At the ML-r2SCAN+U level, BiNiIn$_{2}$O$_{6}$ [R3] (remark: without LO-TO splitting) shows a highest optical phonon frequency at Γ of 561 cm^-1.
According to ML-r2SCAN with hybrid band edges, amorphous Ga0.8B0.2O1.5 on GaN (remark: a learned potential made the glass; this method failed a lab check) has a conduction band discontinuity ΔE$_{c}$ (positive if higher in Ga$_{0.8}$B$_{0.2}$O$_{1.5}$) of 0.9 eV.
According to ML-r2SCAN, the V$_{6}$GaAs (100) surface [Pm-3] has an E$_{ads}$ of OH (r2SCAN) of -2.2 eV.
At the ML-r2SCAN level, Hf2Ni on AlGaSb2(001) shows a γ$_{int}$ of 0.3 J/m^2.
According to ML-r2SCAN, Ca3Co3Si10Au5 [P3m1] has a plasma energy of 3.5 eV.
According to ML-r2SCAN+rVV10, the Be$_{4}$Se$_{3}$S (110) surface [Pmn2$_{1}$] has an ionization potential (IP) of 6.4 eV.
At the ML-RPBE level, the Sn$_{2}$BeSi$_{2}$O$_{7}$ (001) surface [P-42$_{1}$m] shows a RPBE adsorption energy of N of 2.2 eV.
According to ML-r2SCAN, BaRa$_{2}$Bi$_{2}$ [P4/n] has a formation energy from the elements of -1.1 eV per atom.
According to ML-r2SCAN+U, a neutral O monovacancy (V$_{O}$) in Ca$_{11}$TiMn$_{7}$Si$_{7}$O$_{33}$ [C2/m] (O-rich) has a defect formation energy of 5.8 eV.
According to ML-r2SCAN, amorphous hafnium indium oxynitride (Hf$_{0.8}$In$_{0.2}$O$_{1.761}$N$_{0.093}$) (remark: a learned potential made the glass) has a static k value of 19.
According to ML-r2SCAN, a neutral Ir monovacancy (V$_{Ir}$) in Ir$_{2}$Al$_{9}$ [P2$_{1}$/c] (Ir-rich) has a defect formation energy of 4.3 eV.
At the ML-r2SCAN with HSE06 band edges level, CdSe(000-1) covered by ZrZn$_{2}$ (remark: this method failed a lab check) shows an n-type barrier height of 0.1 eV.
At the ML-r2SCAN+rVV10 level, 1T'-MoTe$_{2}$(001)/orthorhombic MoP$_{2}$(111) (remark: this method failed a lab check) shows an ideal work of separation of 0.7 J/m^2.
According to ML-r2SCANh, MoO$_{3}$ (molybdic oxide) [P4/nmm] (remark: without LO-TO splitting) has a highest optical phonon frequency at Γ of 1030 cm^-1.
According to ML-DD-RSH-CAM, Li on the Mg site (Li$_{Mg}$) in Cu$_{2}$MgGeTe$_{4}$ [I-42m] (remark: further charges may be stable) has a transition level ε(0/-) measured from the VBM of 0.0 eV.
At the ML-r2SCAN level, Sn2O3 [R-3] shows an electron effective mass of 1.2 m_e.
At the ML-r2SCAN level, the Y$_{2}$GaSc (101) surface [Cmcm] shows a workfunction of 3.4 eV.
According to ML-r2SCAN, Hf$_{4}$Ru$_{5}$Sn [P4/mmm] has a plasma energy of 2.9 eV.
According to ML-r2SCAN, a-Hf$_{0.37}$Si$_{0.34}$La$_{0.29}$O$_{1.86}$ (remark: a learned potential made the glass) has a static k value of 15.
According to ML-r2SCAN, LiEuHoS3 [C2/m] has a plasma energy of 0.6 eV.
According to ML-r2SCAN+rVV10, Pm-3m Ni3Si(100) on Cmc21 Ag2GeS3(110) (remark: this method failed a lab check) has an ideal work of separation of 2.7 J/m^2.
According to ML-HSE06, Y$_{2}$WO$_{6}$ (yttrium oxytungstate) [P2$_{1}$2$_{1}$2$_{1}$] has an electronic dielectric constant of 4.1.
At the ML-r2SCAN level, Cu with Se in solid solution (500 K) shows a grain boundary segregation free energy of -0.8 eV.
According to ML-r2SCAN+rVV10, the YPd$_{3}$Se$_{4}$ (211) surface [Pm-3n] has a γ$_{surf}$ of 0.8 J/m^2.